tetragonal TeO2(110) covered by orthorhombic MgGeN2(100)
functional: ML-r2SCAN+rVV10 with HSE06 band edges
valence offset (film less substrate): 0.5 eV

cubic Si(110) covered by trigonal BaMg2Sb2(0001)
functional: ML-r2SCAN+rVV10 with HSE06 band edges
valence offset (film less substrate): -0.1 eV

α-Li3N(10-10) covered by SiO2(100) [P4_12_12]
functional: ML-r2SCAN+rVV10 with HSE06 band edges
valence offset (film less substrate): -4.0 eV

Fm-3m LiCl(100) on Pnma LaInO3(001), fit 2
functional: ML-r2SCAN+rVV10 with HSE06 band edges
valence offset (film less substrate): -1.1 eV

orthorhombic BaSiN2(010) covered by tetragonal Ba4Sb2O(001)
functional: ML-r2SCAN+rVV10 with HSE06 band edges
valence offset (film less substrate): 0.8 eV

orthorhombic PbO(100) covered by SnSe(100) [Pnma]
functional: ML-r2SCAN+rVV10 with HSE06 band edges
valence offset (film less substrate): 1.1 eV

tetragonal InGaAs2(100) [zincblende (110)] covered by tetragonal GeO2(100), lattice match 2
functional: ML-r2SCAN+rVV10 with HSE06 band edges
valence offset (film less substrate): -3.3 eV

cubic ZrO2(110) covered by cubic In2O3(100)
functional: ML-r2SCAN+rVV10 with HSE06 band edges
valence offset (film less substrate): -0.3 eV